crystal  space group  system  method  surface energy per unit area [J/m2]
(100)-oriented Pb5S6Sr surface  C2/m  -  ML-r2SCAN+rVV10  0.38
(100)-oriented AuCs3Na2Pd2Sb surface  Cmcm  -  ML-r2SCAN+rVV10  0.22
(010)-oriented BaS3V surface  Amm2  -  ML-r2SCAN+rVV10  0.47
(301)-oriented AlV8 surface  I4/mmm  -  ML-r2SCAN  2.45
Fe3Au  Pm-3n  (110) surface  ML-r2SCAN  1.88
(010)-oriented GePt5 surface  Cmce  -  ML-r2SCAN+rVV10  1.83
(100)-oriented Al2C surface  P21/c  -  ML-r2SCAN  1.34
(110)-oriented O7Sr2V2 surface  P21/m  -  ML-r2SCAN  0.55
(001)-oriented FO4SnTa surface  P4/n  -  ML-r2SCAN  0.57
(114)-oriented Er2Ga9Ru5 surface  I4/mmm  -  ML-r2SCAN  1.67
BaSr3Ta2Al2O12  Cc  (110) surface  ML-r2SCAN  1.44
(10-2)-oriented As2Se5 surface  P21/c  -  ML-r2SCAN+rVV10  0.17